ML estimates for possibly hypothetical materials.

Calculations on VSn₂O₆ (space group Cmce) (calculated at 300 K) with ML-r2SCAN+U yield a lattice contribution to thermal conductivity in the isotopically pure limit of 16.6 W/(m·K).
With ML-HSE06 with spin–orbit coupling, we obtain for the junction between Si and Ga₀.₅₆₂₅Al₀.₄₃₇₅As, (110) orientation, at the in-plane lattice constant of Si₀.₅Ge₀.₅ (remark: this method failed a lab check) a conduction band offset (Al₀.₄₃₇₅Ga₀.₅₆₂₅As relative to Si) of 0.53 eV.